tetragonal AgYTe2(100) covered by trigonal La2O3(0001) by ML-r2SCAN+rVV10 => interface dipole potential -1.49 eV
orthorhombic CaYAgTe2Se (space group Cmcm) by ML-r2SCAN+rVV10 => Debye sound velocity v_D 2.19 km s⁻¹
orthorhombic Mg9Si6Te2S4 (space group Cmcm) by ML-r2SCAN+rVV10 => tensile modulus 80 GPa
Ba2Sn2AsPRh4 (space group I4mm) by ML-DFT-r2SCAN => average interband ε₂ between 800 and 2500 nm 22.0